- amorphous SiO2/HfO2 with an oxide layer of 75% Ta and 25% La: ML-r2SCAN (remark: a learned potential made the glass; this method failed a lab check; the HfO2 is largely crystalline) change in threshold voltage -0.264 V
- amorphous SiO2/HfO2 with an oxide layer of 75% Pr and 25% Te: ML-r2SCAN (remark: a learned potential made the glass; this method failed a lab check; the HfO2 is largely crystalline) change in threshold voltage -0.581 V
- a-SiO<sub>2</sub>/a-HfO<sub>2</sub> interface with Al–Ba oxide interlayer (cation ratio 75:25): ML-r2SCAN (remark: a learned potential made the glass; this method failed a lab check; the HfO2 is largely crystalline) change in threshold voltage -0.402 V
- a-SiO<sub>2</sub>/a-HfO<sub>2</sub> interface with Al–V oxide interlayer (cation ratio 75:25): ML-r2SCAN (remark: a learned potential made the glass; this method failed a lab check; the HfO2 is largely crystalline) change in threshold voltage 0.123 V
- amorphous SiO2/HfO2 with an oxide layer of 75% Yb and 25% Be: ML-r2SCAN (remark: a learned potential made the glass; this method failed a lab check; the HfO2 is largely crystalline) change in threshold voltage -0.227 V
- amorphous SiO2/HfO2 with an oxide layer of 75% Mo and 25% Hg: ML-r2SCAN (remark: a learned potential made the glass; this method failed a lab check; the HfO2 is largely crystalline) change in threshold voltage -0.533 V
- a-SiO<sub>2</sub>/a-HfO<sub>2</sub> interface with Gd–Dy oxide interlayer (cation ratio 50:50): ML-r2SCAN (remark: a learned potential made the glass; this method failed a lab check; the HfO2 is largely crystalline) change in threshold voltage -0.414 V
- a-SiO<sub>2</sub>/a-HfO<sub>2</sub> interface with La–Pm oxide interlayer (cation ratio 50:50): ML-r2SCAN (remark: a learned potential made the glass; this method failed a lab check; the HfO2 is largely crystalline) change in threshold voltage -0.608 V
- a-SiO<sub>2</sub>/a-HfO<sub>2</sub> interface with Ba–W oxide interlayer (cation ratio 50:50): ML-r2SCAN (remark: a learned potential made the glass; this method failed a lab check; the HfO2 is largely crystalline) change in threshold voltage -0.815 V
- a-SiO<sub>2</sub>/cerium oxide/a-HfO<sub>2</sub> heterostructure with an interlayer cation sheet density of 10.9×10¹⁴ cm⁻²: ML-r2SCAN (remark: a learned potential made the glass; this method failed a lab check; the HfO2 is largely crystalline) change in threshold voltage -0.486 V
- amorphous SiO2/HfO2 with an oxide layer of 75% Tl and 25% Y: ML-r2SCAN (remark: a learned potential made the glass; this method failed a lab check; the HfO2 is largely crystalline) change in threshold voltage -1.024 V
- amorphous SiO2/HfO2 with an oxide layer of Zr, at 3.6×10¹⁴ cations/cm²: ML-r2SCAN (remark: a learned potential made the glass; this method failed a lab check; the HfO2 is largely crystalline) change in threshold voltage -0.091 V
- a-SiO<sub>2</sub>/a-HfO<sub>2</sub> interface with Pb–Pa oxide interlayer (cation ratio 75:25): ML-r2SCAN (remark: a learned potential made the glass; this method failed a lab check; the HfO2 is largely crystalline) change in threshold voltage -0.696 V
- a-SiO<sub>2</sub>/a-HfO<sub>2</sub> interface with Sn–P oxide interlayer (cation ratio 75:25): ML-r2SCAN (remark: a learned potential made the glass; this method failed a lab check; the HfO2 is largely crystalline) change in threshold voltage -0.159 V
- a-SiO<sub>2</sub>/a-HfO<sub>2</sub> interface with Pm–Sm oxide interlayer (cation ratio 75:25): ML-r2SCAN (remark: a learned potential made the glass; this method failed a lab check; the HfO2 is largely crystalline) change in threshold voltage -0.540 V
- amorphous SiO2/HfO2 with an oxide layer of 50% La and 50% Nd: ML-r2SCAN (remark: a learned potential made the glass; this method failed a lab check; the HfO2 is largely crystalline) change in threshold voltage -0.621 V